Estimated by a model fitted to DFT

formula & symmetry & case & method & remark & result \\
\hline
ZnSe & F-43m & Ga migration by the interstitial mechanism, zinc-blende, charge +1 & ML-predicted HSE06 & - & migration barrier 0.98 eV \\
bixbyite In2O3 & - & indium-site antimony neighboring a manganese interstitial defect (Sb_In–Mn_i) & surrogate HSE06 & - & binding energy (positive if they attract) (Sb_In(+2) + Mn_i(0) + e⁻ → Sb_In–Mn_i(+1)) 0.11 eV \\
HfO2 & Pca21 & S on O's site next to Si on Hf's site & surrogate HSE06 & - & binding energy (positive if they attract) (S_O(0) + Si_Hf(-2) → S_O–Si_Hf(-2)) 0.97 eV \\
wurtzite ZnO & - & oxygen-site carbon neighboring a missing zinc atom (CO–VZn) & estimated HSE06 & - & binding energy (positive if they attract) (C_O(+2) + v_Zn(0) → C_O–v_Zn(+2)) 5.16 eV \\
alpha-quartz SiO2 & - & oxygen-site phosphorus neighboring a potassium interstitial defect (P_O–K_i) & ML-HSE06 & shallow levels aren't counted & transition level below conduction band (0/-2) 0.49 eV \\
HfSiO4 & I41/amd & Al on Si's site next to B on Si's site & ML-HSE06 & shallow levels aren't counted & transition level above valence band (-1/-2) 1.69 eV \\
ZnS & F-43m & Si migration by the vacancy mechanism, zinc-blende, on Zn's site, paired with a vacancy of Zn, charge -2 & surrogate HSE06 & - & migration barrier 1.99 eV \\
monoclinic ZrO2 & - & zirconium-site hafnium neighboring oxygen-site tellurium (HfZr–TeO) & ML-HSE06 & - & binding energy (positive if they attract) (Hf_Zr(0) + Te_O(+2) → Hf_Zr–Te_O(+2)) 0.11 eV \\
B3 AlAs & - & aluminum-site boron neighboring a missing arsenic atom (BAl–VAs) & ML-estimated HSE06 & - & binding energy (positive if they attract) (B_Al(0) + v_As(0) → B_Al–v_As(0)) 0.27 eV \\
C & Fd-3m & calcium–vacancy pair moving on the carbon sublattice, diamond-cubic, q = -4 & ML-estimated r2SCAN & - & migration barrier 7.83 eV \\
theta-Al2O3 & C2/m & C on O's site next to La on Al's site & ML-predicted HSE06 & shallow levels aren't counted & transition level above valence band (+5/+4) 0.31 eV \\
wurtzite GaN & P6_3mc & missing gallium atom neighboring a lithium interstitial defect (v_Ga–Li_i) & ML-HSE06 & - & binding energy (positive if they attract) (v_Ga(-2) + Li_i(+1) → v_Ga–Li_i(-1)) 2.62 eV \\